Q: What does ML-r²SCAN+rVV10 with HSE06 band edges give for the Nb3Au (100) (Pm-3n)/OsAl2 (001) (I4/mmm) contact (remark: this method failed a lab check)?
A: The electron Schottky barrier is 0.41 eV.

Task: estimate the ML-r²SCAN+rVV10 on a learned potential's paths result for Lu migration by the interstitial mechanism in Lu2Te2S (space group R-3m) (charge: 3, path: the easiest).
Answer: diffusion energy barrier 1.78 eV

Q: What does ML-r²SCAN+rVV10 give for the polar orthorhombic hafnia-structured ZrO2 (210)–Ce (001) interface (remark: this method failed a lab check)?
A: The ideal work of separation (W_sep) is 1.75 J m⁻².

Q: What does ML-HSE06 give for Si7Nb(CO3)16 (space group P-1, No. 2)?
A: The estimated energy gap is 2.04 eV.